Surrogate-model predictions

Compound & Theory & Remark & Work of separation [J/m^2] \\
\hline
CrB (111) [Cmcm]/Ti3InN (100) [Pm-3m] interface & estimated r2SCAN+rVV10 & - & 4 \\
VTc (110) [Pm-3m]/RuAl (100) [Pm-3m] interface & estimated r2SCAN+rVV10 & - & 5.7 \\
NdPt2 (110) [Fd-3m]/Au (111) [Fm-3m] interface & estimated r2SCAN+rVV10 & - & 2.6 \\
Ta5Si3 (101) [I4/mcm]/BaMg2Bi2 (0001) [P-3m1] interface & estimated r2SCAN+rVV10 & this method failed a lab check: work of separation & 1.9 \\
TbMg (110) [Pm-3m]/Pt3Si (110) [C2/m] interface & estimated r2SCAN+rVV10 & - & 3.8 \\
Nb3Sn (111) [Pm-3n]/PrMg (100) [Pm-3m] interface & estimated r2SCAN+rVV10 & - & 2.6 \\
YSi2 (103) [I4_1/amd]/Rh2P (100) [Fm-3m] interface & estimated r2SCAN+rVV10 & - & 5.1 \\
Li (100) [Im-3m]/Lu2Ti2O7 (110) [Fd-3m] interface & estimated r2SCAN+rVV10 & this method failed a lab check: work of separation & 1.4 \\
Ti2C (100) [Fd-3m]/GeO2 (100) [P4_2/mnm] interface & estimated r2SCAN+rVV10 & this method failed a lab check: work of separation & 3.1 \\
Au (111) [Fm-3m]/BaI2 (001) [Pnma] interface & estimated r2SCAN+rVV10 & this method failed a lab check: work of separation & 0.5 \\
MgI2 (0001) [P-3m1]/K2Te (111) [Fm-3m] interface & estimated r2SCAN+rVV10 & - & 0.1 \\
Fe (110)/Al2O3 (0001) (corundum type) stack & estimated r2SCAN+rVV10 & this method failed a lab check: a work of adhesion's change between two substrates & 1.6 \\
TiAl (101) [P4/mmm]/Zr5Al3C (0001) [P6_3/mcm] interface & estimated r2SCAN+rVV10 & - & 3.2 \\
Fd-3m C(110) on P42/nmc HfO2(001) & estimated r2SCAN+rVV10 & - & 2.2 \\
Ti4O5 (001) [I4/m]/W (100) [Im-3m] interface & estimated r2SCAN+rVV10 & - & 3.8 \\
Nb5Si3 (100) [I4/mcm]/CuBS2 (101) [I-42d] interface & estimated r2SCAN+rVV10 & this method failed a lab check: work of separation & 3 \\